Learned estimates of DFT results for materials that may not exist (not simulated directly):

Compound, Space group, System, Theory, Remark, Result
HfS3, "P21/m, #11", "P substituting for S, in the growth that favours it most", ML-r2SCAN+rVV10 with HSE06 band edges, further charges may be stable, defect formation energy of the +1 charge state for EF at the valence band edge 1.06 eV
CaAlBS4, Ama2, -, ML-DFT (r2SCAN), -, conduction-band density-of-states effective mass 0.91 mₑ
Cu2InGaTe2Se2, C2, at 300 K, ML-r2SCAN+rVV10, -, constant-volume volumetric heat capacity ρc_v 1.54 MJ/(m³ K)
Cu3Ge2Sb2, C2/m, -, ML-r2SCAN+rVV10, -, interband part of Im ε(ω) at a photon energy of 0.75 eV 56
Sr2Ca2Sb2S, "I4/mmm, #139", -, ML-r2SCAN+rVV10 shifted to the HSE06 gap, -, coefficient of direct absorption for 589 nm light 8.5 per μm
C8H12MnN2O4S, Pmc21, -, ML-r2SCAN+rVV10, -, band gap pressure coefficient -126 meV/GPa
Sc4Si7, "Pmm2, #25", -, ML-DFT (r2SCAN), -, interband part of Im ε(ω) at a photon energy of 0.5 eV 64
Cs2KGeF6, "Immm, #71", -, ML-r2SCAN+U, -, predicted aV (lowest direct gap) 0.48 eV
Rb2SrNb2O7, C2/m, -, ML-DFT (r2SCAN), -, conduction-band density-of-states effective mass 1.35 mₑ
ZnGa7, "Fm-3m, #225", -, ML-DFT (r2SCAN), -, cohesive energy with SOC 2.47 eV atom⁻¹
KCeSeS, "R3m, #160", -, ML-r2SCAN+rVV10, -, energy separation to the next conduction band of the same spin 0.02 eV
Ba2CdTi2Br14, "P-1, #2", -, ML-r2SCAN shifted to the HSE06 gap, -, direct absorption onset at α = 10 μm⁻¹ 3.00 eV